Estimated by a model fitted to DFT

monoclinic ZrO2 (space group P21/c), extra C atom between lattice sites paired with the Si_Zr substitutional defect at nearest-neighbour distance | surrogate HSE06 | Fermi-level-dependent binding energy at the host's own trapped hole's level 1.39 eV
cubic BN, nearest-neighbour pair of an extra O atom between lattice sites and the F-on-N substitution | surrogate HSE06 | binding energy of the pair in charge state +1 2.87 eV
β-Si3N4, nearest-neighbour pair of Re occupying one Si site and Mn at a site normally held by Si | estimated HSE06 | pair binding energy (Mn_Si(-2) + Re_Si(0) → Mn_Si–Re_Si(-2)) 0.75 eV
4H-SiC, nearest-neighbor pair of substitutional Te on the C sublattice and F at a C site | ML-predicted HSE06 | pair binding energy for a Fermi level at the valence band's top -1.64 eV
baddeleyite-type HfO2, Se on the O site next to a Cu_i interstitial | ML-estimated HSE06 | pair binding energy (Se_O(+4) + Cu_i(+2) → Se_O–Cu_i(+6)) -1.38 eV
θ-Al2O3, Mg occupying one Al site next to Sc substituting for Al | ML-estimated HSE06 | binding energy (positive if they attract) (Mg_Al(+1) + Sc_Al(0) → Mg_Al–Sc_Al(+1)) 0.22 eV
cubic GaAs, Ca_Ga substitutional defect directly beside I substituting for As | ML-predicted HSE06 | binding energy (positive if they attract) (Ca_Ga(-1) + I_As(+2) → Ca_Ga–I_As(+1)) 0.88 eV
bixbyite In2O3 (space group Ia-3), F on O's site next to I on O's site | estimated HSE06 | pair binding energy at total charge +2 -0.12 eV